Machine-learning estimates, not calculations

Within ML-estimated r2SCAN+rVV10, the Co2AlSi2 (11-20) (P-3m1)/NdZn (100) (Pm-3m) interface is found to have a separation work of 2.8 J m-2.
the TaB2 (10-12) (P6/mmm)/MnGa (001) (P4/mmm) interface was studied in ML-estimated r2SCAN+rVV10, where its separation work equals 4.47 J m-2.
P-6m2 TaN(10-10) on P63/mmc YSF(10-10) was studied in ML-estimated r2SCAN+rVV10 (remark: this method failed a lab check: work of separation), where its separation work equals 0.46 J m-2.
the TiAl3 (112) (I4/mmm)/Cu2GeTe3 (101) (Imm2) interface was studied in ML-estimated r2SCAN+rVV10, where its separation work equals 1.64 J m-2.
F-43m GaN(100) on F-43m CdTe(100) was studied in ML-estimated r2SCAN+rVV10, where its separation work equals 1.54 J m-2.
Within ML-estimated r2SCAN+rVV10, the BaNbO3 (110) (Pm-3m)/ZrAl3 (001) (I4/mmm) interface is found to have a separation work of 1.61 J m-2.
Within ML-estimated r2SCAN+rVV10, Fm-3m Cu(110) on P63/mmc Co(0001) is found to have a separation work of 3.16 J m-2.
Within ML-estimated r2SCAN+rVV10, the RuAl (110)–ZnTiO3 (10−14) interface (remark: this method failed a lab check: a work of adhesion's change between two substrates) is found to have an ideal work of separation (W_sep) of 1.69 J m-2.
Within ML-estimated r2SCAN+rVV10, the Pt6Si5 (001) (P2_1/m)/KAuO2 (001) (Pmmm) interface (remark: this method failed a lab check: work of separation) is found to have a separation work of 0.45 J m-2.
the Pt (111)–diamond-type C (110) interface was studied in ML-estimated r2SCAN+rVV10 (remark: this method failed its lab check), where its ideal work of separation (W_sep) equals 4.18 J m-2.
Within ML-estimated r2SCAN+rVV10, Pm-3m ScPd3(110) on Amm2 BaTiO3(100) (remark: this method failed a lab check: work of separation) is found to have a separation work of 2.09 J m-2.
Within ML-estimated r2SCAN+rVV10, the HfO2 (001) (P4_2/nmc)/Ba2MgWO6 (100) (Fm-3m) interface is found to have a separation work of 1.28 J m-2.
the MoSi2 (101) (I4/mmm)/BaZnOS (110) (Cmcm) interface was studied in ML-estimated r2SCAN+rVV10 (remark: this method failed a lab check: work of separation), where its separation work equals 2 J m-2.
the Ti3InN (100) (Pm-3m)/PbSe (100) (Fm-3m) interface was studied in ML-estimated r2SCAN+rVV10 (remark: this method failed a lab check: work of separation), where its separation work equals 1.74 J m-2.
Within ML-estimated r2SCAN+rVV10, the Ti2GaC (0001) (P6_3/mmc)/Cs (100) (Im-3m) interface is found to have a separation work of 0.8 J m-2.
Within ML-estimated r2SCAN+rVV10, the BaNb4O6 (001) (P4/mmm)/Se (10-10) (P3_121) interface (remark: this method failed a lab check: work of separation) is found to have a separation work of 0.89 J m-2.